Ca2BiSe2(AsSe4) (No. 36), T = 300 K by ML-r²SCAN => phonon frequency below which 50% of the heat is carried 26.2 1/cm
Ba8Nb3Al3O20 (No. 2), T = 300 K by ML-r²SCAN => phonon frequency below which 50% of the heat is carried 46.9 1/cm
CrPS (No. 198), T = 300 K by ML-r²SCAN => phonon frequency below which 50% of the heat is carried 92 1/cm
Sr6Te2Se3S (No. 12), T = 300 K by ML-r²SCAN+rVV10 => phonon frequency below which 50% of the heat is carried 50.1 1/cm
gadolinium digermanate (Gd2Ge2O7) (No. 2), T = 300 K by ML-r²SCAN => phonon frequency below which 50% of the heat is carried 45.7 1/cm
ScSbF8 (No. 12), T = 300 K by ML-r²SCAN => phonon frequency below which 50% of the heat is carried 51.1 1/cm
La2SbH3 (No. 12), T = 300 K by ML-r²SCAN => phonon frequency below which 50% of the heat is carried 52.5 1/cm
Sr2CaB2S6 (No. 33), T = 300 K by ML-r²SCAN => phonon frequency below which 50% of the heat is carried 39.0 1/cm
Fr4SiS4 (No. 2), T = 300 K by ML-r²SCAN => phonon frequency below which 50% of the heat is carried 17.4 1/cm
RbAu(IO3)4 (No. 1), T = 300 K by ML-r²SCAN => phonon frequency below which 50% of the heat is carried 29.5 1/cm
PtSeS (No. 12), T = 300 K by ML-r²SCAN+rVV10 => phonon frequency below which 50% of the heat is carried 67.5 1/cm
Bi2PbO5 (No. 36), T = 300 K by ML-r²SCAN => phonon frequency below which 50% of the heat is carried 39.0 1/cm